Approximate values from a learned model (not first-principles results)

Calculations on monoclinic Mg6Sc2Zn3Te2Rh3 (space group #12) with ML-r2SCAN yield a DOS at EF of 0.394 per eV per atom.
With ML-r2SCAN, we obtain for rhombohedral Ce8Sc3AgMo4Ir2 (space group #166) a DOS at EF of 1.20 per eV per atom.
With ML-r²SCAN+rVV10, we obtain for tetragonal SrAgZnSb2 (space group #119) a DOS at EF of 0.338 per eV per atom.
Calculations on trigonal Sr2Au6Ti (space group #164) with ML-r2SCAN yield a DOS at EF of 0.472 per eV per atom.
With ML-r2SCAN, we obtain for hexagonal Li3Ni2AuIn3 (space group #189) a DOS at EF of 0.377 per eV per atom.
Calculations on rhombohedral AmSc8TlGe2Te8 (space group #166) with ML-r²SCAN+rVV10 yield a DOS at EF of 0.302 per eV per atom.
With ML-r2SCAN, we obtain for tetragonal Sr2TmAl7Ga5Pt (space group #123) a DOS at EF of 0.218 per eV per atom.
With ML-r2SCAN, we obtain for hexagonal Sc4InIr3Ru6 (space group #187) a DOS at EF of 0.79 per eV per atom.
With ML-r2SCAN, we obtain for monoclinic Zr9InAs2C12 (space group #8) a DOS at EF of 0.175 per eV per atom.
Calculations on orthorhombic CaV2B6 (space group #71) with ML-r2SCAN yield a DOS at EF of 0.321 per eV per atom.
Calculations on trigonal Mg2Ti2NbPt23 (space group #157) with ML-r2SCAN yield a DOS at EF of 0.77 per eV per atom.
Calculations on tetragonal ordered YAu2In0.5Ga1.5 (space group #115) with ML-r2SCAN yield a DOS at EF of 0.431 per eV per atom.
With ML-r2SCAN, we obtain for monoclinic AlFe3Ni6As13 (space group #10) a DOS at EF of 0.274 per eV per atom.
Calculations on trigonal CaLa2Ag6B6Ru3 (space group #149) with ML-r2SCAN yield a DOS at EF of 0.365 per eV per atom.
With ML-r2SCAN, we obtain for trigonal TaMo7Ir8Os4N4 (space group #156) a DOS at EF of 0.507 per eV per atom.
Calculations on hexagonal La3AlGa18Sb3Ru18 (space group #187) with ML-r2SCAN yield a DOS at EF of 0.478 per eV per atom.
With ML-r2SCAN, we obtain for monoclinic Ba2BiP (space group #12) a DOS at EF of 0.084 per eV per atom.
Calculations on Ba5Zn2 (space group C2/c) with ML-r2SCAN yield a DOS at EF of 0.92 per eV per atom.
Calculations on SrHfP2 (space group R3m) with ML-r2SCAN yield a DOS at EF of 0.110 per eV per atom.
With ML-r2SCAN, we obtain for hexagonal Sr2CuPdAs2 (space group #187) a DOS at EF of 0.237 per eV per atom.
Calculations on orthorhombic SrSnSi (space group #74) with ML-r2SCAN yield a DOS at EF of 0.221 per eV per atom.
With ML-r2SCAN, we obtain for monoclinic Rh6CoZn3 (space group #11) a DOS at EF of 0.73 per eV per atom.
Calculations on monoclinic Y2ZrGa4Pt2 (space group #12) with ML-r2SCAN yield a DOS at EF of 0.429 per eV per atom.
Calculations on rhombohedral CaLaGa3Ni (space group #166) with ML-r2SCAN yield a DOS at EF of 0.534 per eV per atom.
Calculations on monoclinic Mn2Co4IrRh3W12 (space group #12) with ML-r2SCAN yield a DOS at EF of 0.580 per eV per atom.
Calculations on rhombohedral Y2Zn15Ga2 (space group #166) with ML-r2SCAN yield a DOS at EF of 0.190 per eV per atom.
Calculations on cubic NpSr (space group #221) with ML-r²SCAN+rVV10 yield a DOS at EF of 0.93 per eV per atom.
With ML-r2SCAN, we obtain for orthorhombic MgGa3Al2 (space group #65) a DOS at EF of 0.349 per eV per atom.
With ML-r2SCAN, we obtain for orthorhombic NiPt6Pd (space group #69) a DOS at EF of 1.22 per eV per atom.
With ML-r2SCAN, we obtain for tetragonal ReV9 (space group #123) a DOS at EF of 1.32 per eV per atom.
With ML-r2SCAN, we obtain for monoclinic Y6NSe3S2 (space group #12) a DOS at EF of 0.326 per eV per atom.
Calculations on tetragonal ZrRhPdGa (space group #119) with ML-r2SCAN yield a DOS at EF of 0.188 per eV per atom.